YMg11Rh [C2/m] by ML-r²SCAN -> predicted VBM–CBM gap 0.00 eV
ScTeSe4 [P-1] by ML-r2SCAN+rVV10 -> lattice contribution to the thermal conductivity at 300 K (directional average, single isotope per element, r2SCAN + BTE) 1.31 W/mK
Ir3V electrode on amorphous HfO2 by ML-r²SCAN (remark: a learned potential made the glass; this method failed a lab check) -> WF_eff 4.52 eV
YMo6Cl8 [R-3], Cl–Y antisite pair, charge: 0 by ML-r2SCAN+rVV10 -> energy cost of swapping two nearby atoms 3.91 eV
Ba in Al at 550 K by ML-r²SCAN -> grain boundary segregation free energy -2.25 eV
Pt6AlSn [Fm-3m] by ML-r²SCAN -> plasma frequency 2.97 eV
AgGa5Se8 [Amm2], N-on-Se substitution (NSe) by ML-r2SCAN+rVV10 with HSE06 band edges (remark: further charges may be stable) -> acceptor level (0/-1) above E_v 0.24 eV
AgInGa [F-43m] by ML-r2SCAN, quasi-harmonic to first order -> direction-averaged linear expansion coefficient α_L(300 K) computed with the r2SCAN functional 21.1 ×10⁻⁶ K⁻¹
Y2BeRu3CO2 [P4mm] by ML-HSE -> predicted VBM–CBM gap 0.00 eV
NiGe (011)–Ca (111) interface by ML-r2SCAN+rVV10 (remark: this method failed a lab check) -> ideal work of separation 2.35 J/m2
Gd4N2Se3 [C2/m] by ML-r²SCAN -> electron band mass 0.97 m0
NaF (110)–Cr (110) interface by ML-r2SCAN+rVV10 with HSE06 band edges -> n-type barrier height 2.31 eV
amorphous Ti18.7Al12Hf4.6O64.7 by ML-r2SCAN+rVV10 (remark: a learned potential made the glass) -> Young's modulus 141 GPa
NbVMn [Imma], Mn hopping between interstitial positions, path: the easiest by ML-r2SCAN on a learned potential's paths -> barrier height for migration 0.53 eV
SrYGaSnPd4 [P-1] by ML-r2SCAN+rVV10 -> predicted VBM–CBM gap 0.00 eV
SeS3F4 [I41md], (110) slab by ML-r2SCAN+rVV10 -> ionisation energy 6.95 eV
bilayer MgAl2Se6 by ML-r2SCAN+rVV10 (remark: this method failed a lab check) -> W_sep 0.265 J/m2
amorphous Al51Si43Ti6 oxide by an ML model of a learned potential -> density (d) 2.54 g/cc
Ta-terminated Ta2N (0001)–Pd (001) interface by ML-r2SCAN+rVV10 (remark: this method failed a lab check) -> ideal work of separation 5.81 J/m2
PtSb32O47 [P1] by ML-r²SCAN -> electron band mass 7.3 m0
V3ClC [Pm-3m] by ML-r²SCAN (remark: without LO-TO splitting) -> highest phonon wavenumber at q = 0 (without LO–TO splitting) 699 cm⁻¹
TiVP [Pnma] by ML-r2SCAN+rVV10 -> formation energy per atom -1.19 eV atom⁻¹
As2Te2S [R-3m], Te–As antisite pair, charge: 0 by ML-r2SCAN+rVV10 -> energy cost of swapping two nearby atoms 1.02 eV
HgPbP14 [Pnma], C-on-P substitution (CP) by ML-HSE (remark: further charges may be stable) -> acceptor level (0/-1) above E_v 0.57 eV
Rb9Y3Sc2U10Tl6Te30 [R-3] by ML-r2SCAN and r2SCAN+rVV10 -> total (electronic + ionic) dielectric constant 17.9
ZnSe/In0.125Ga0.875P heterojunction (substrate: AlAs0.9375Sb0.0625(001)) by ML-HSE06 + spin-orbit coupling (remark: this method failed a lab check) -> ΔE_c (second layer relative to the first layer) 0.03 eV
CaAuBi [Pnma] by ML-r2SCAN+rVV10 -> bulk modulus K 59 GPa
Bi3TeBr7 (2L) by ML-r2SCAN+rVV10 (remark: this method failed a lab check) -> W_sep 0.206 J/m2
HfZrNi4O10 [Pnnm] by ML-r2SCAN+U and PBEsol+U -> total (electronic + ionic) dielectric constant 21.5
Ag2CdSiTe4 [Pmn21] by ML-HSE -> ion-clamped dielectric constant 7.93
Hg0.4375Cd0.5625Te/Zn0.3125Mg0.6875Te heterojunction (substrate: CdTe(001)) by ML-HSE06 + spin-orbit coupling (remark: this method failed a lab check) -> ΔE_v (first layer relative to the second layer) 0.60 eV
hexagonal NbN (10-10) deposited on BaGeF6 (11-20) by ML-r2SCAN+rVV10 with HSE06 band edges (remark: this method failed a lab check) -> n-type barrier height 3.49 eV